# A fitted model's guesses (not first-principles results)

We ran ML-r2SCAN with HSE06 band edges on a tantalum atom occupying a sulfur lattice site in NaSbS2 (sodium antimony disulfide) (No. 166) (remark: further charges may be stable) and found that its (0/+) thermodynamic transition level above the valence band edge is 0.88 eV.
When V on Li's site in Li3SbO4 (P2/c) is calculated with ML-hybrid DFT (HSE06) (remark: further charges may be stable), the (0/+) thermodynamic transition level above the valence band edge is 4.26 eV.
When Ba on O's site in ZrGeO4 (I41/a) is calculated with ML-hybrid DFT (HSE06) (remark: further charges may be stable), the (0/+) thermodynamic transition level above the valence band edge is 3.93 eV.
We ran ML-hybrid DFT (HSE06) on a hydrogen interstitial defect in MgHg2S3 (No. 36) (remark: further charges may be stable) and found that its (0/+) thermodynamic transition level above the valence band edge is 1.74 eV.
We ran ML-hybrid DFT (HSE06) on a nitrogen atom occupying an oxygen lattice site in hexagonal perovskite Ba5Ta4O15 (remark: further charges may be stable) and found that its (0/+) thermodynamic transition level above the valence band edge is 1.23 eV.
We ran ML-hybrid DFT (HSE06) on a carbon atom occupying an oxygen lattice site in Sr2ScO3Cl (No. 113) (remark: further charges may be stable) and found that its (0/+) thermodynamic transition level above the valence band edge is 2.92 eV.
We ran ML-r2SCAN+rVV10 with HSE06 band edges on a native cadmium interstitial in SrCdSe2 (No. 7) (remark: further charges may be stable) and found that its (0/+) thermodynamic transition level above the valence band edge is 1.83 eV.
We ran ML-r2SCAN with HSE06 band edges on La on Ca's site in CaLaAl3O7 (P21) (remark: further charges may be stable) and found that its (0/+) thermodynamic transition level above the valence band edge is 5.60 eV.
When a native oxygen interstitial in BiPO4 (bismuth phosphate) (No. 198) is calculated with ML-hybrid DFT (HSE06) (remark: further charges may be stable), the (0/+) thermodynamic transition level above the valence band edge is 1.30 eV.
When an indium atom occupying a sulfur lattice site in Hf2N2S (No. 164) is calculated with ML-DD-RSH-CAM (remark: further charges may be stable), the (0/+) thermodynamic transition level above the valence band edge is 1.38 eV.
We ran ML-hybrid DFT (HSE06) on an iridium atom occupying a sulfur lattice site in Te2S (No. 186) (remark: further charges may be stable) and found that its (0/+) thermodynamic transition level above the valence band edge is 0.47 eV.
We ran ML-r2SCAN+rVV10 with HSE06 band edges on a copper atom occupying a phosphorus lattice site in RbBP3 (No. 14) (remark: further charges may be stable) and found that its (0/+) thermodynamic transition level above the valence band edge is 0.39 eV.
When Al on Sr's site in SrLa3Ga2SbSe4S3 (Pnma) is calculated with ML-hybrid DFT (HSE06) (remark: further charges may be stable), the (0/+) thermodynamic transition level above the valence band edge is 1.03 eV.
We ran ML-hybrid DFT (HSE06) on a chlorine atom occupying an oxygen lattice site in Sr2In2O5 (No. 12) (remark: further charges may be stable) and found that its (0/+) thermodynamic transition level above the valence band edge is 3.04 eV.
We ran ML-r2SCAN with HSE06 band edges on a native zirconium interstitial in CdZrN2 (No. 156) (remark: further charges may be stable) and found that its (0/+) thermodynamic transition level above the valence band edge is 2.05 eV.
When a vacant arsenic site in Th3Sb3As (No. 161) is calculated with ML-DD-RSH-CAM (remark: further charges may be stable), the (0/+) thermodynamic transition level above the valence band edge is 0.32 eV.
When O on N's site in BeGeN2 (P41212) is calculated with ML-hybrid DFT (HSE06) (remark: further charges may be stable), the (0/+) thermodynamic transition level above the valence band edge is 3.53 eV.
When Pm on Ag's site in Ag3Cu3P2S8 (P1) is calculated with ML-r2SCAN with HSE06 band edges (remark: further charges may be stable; 4f levels left out), the (0/+) thermodynamic transition level above the valence band edge is 1.29 eV.
We ran ML-hybrid DFT (HSE06) on a hydrogen interstitial defect in RbClO4 (rubidium perchlorate) (No. 88) (remark: further charges may be stable) and found that its (0/+) thermodynamic transition level above the valence band edge is 3.72 eV.
When an indium antisite on the calcium site in CaIn2SiAs4 (No. 121) is calculated with ML-DD-RSH-CAM (remark: further charges may be stable), the (0/+) thermodynamic transition level above the valence band edge is 0.96 eV.
We ran ML-DD-RSH-CAM on a sulfur antisite on the zinc site in Zn5Te4S (No. 160) (remark: further charges may be stable) and found that its (0/+) thermodynamic transition level above the valence band edge is 0.11 eV.
We ran ML-r2SCAN with HSE06 band edges on a vacant scandium site in Ba2Sc2O5 (No. 12) (remark: further charges may be stable) and found that its (0/+) thermodynamic transition level above the valence band edge is 0.97 eV.
We ran ML-DD-RSH-CAM on a hydrogen interstitial defect in Li2W2O7 (lithium ditungstate) (No. 2) (remark: further charges may be stable) and found that its (0/+) thermodynamic transition level above the valence band edge is 4.67 eV.
We ran ML-r2SCAN with HSE06 band edges on a native antimony interstitial in AlSb (aluminum antimonide) (No. 186) (remark: further charges may be stable) and found that its (0/+) thermodynamic transition level above the valence band edge is 0.45 eV.